A fitted model's guesses:

1L-GeS in contact with Pb (111) | ML-r2SCAN+rVV10 | unrelaxed work of separation 0.45 J/m²
Ti3TaNb4 (Immm) | ML-r²SCAN | predicted band gap 0.00 eV
CuZn$_3$InSe$_5$ (C222$_1$), temperature: 300 | ML-r²SCAN | mean lattice thermal conductivity with one isotope of each element at 300 K by the Boltzmann equation in r2SCAN 7.8 W/(m K)
ScSnSe3 (P-31m) | ML-r2SCAN+rVV10 | shear modulus 15.2 GPa
BaHf$_2$O$_5$ (C2/m), Ba/Hf site exchange, charge: 0 | ML-r²SCAN | energy to exchange two nearby atoms 4.03 eV
V$_2$H contact on diamond (110) | ML-r²SCAN | interface energy 2.75 J/m²
Li$_6$YbGeTe$_2$ (I4/mmm) | ML-r2SCAN+rVV10 | predicted band gap 0.03 eV
HfSe$_2$ (0001)/trigonal SiO$_2$ (10-11) junction, coincidence cell 2 | ML-r2SCAN+rVV10 with HSE06 band edges | valence offset (film less substrate) 3.89 eV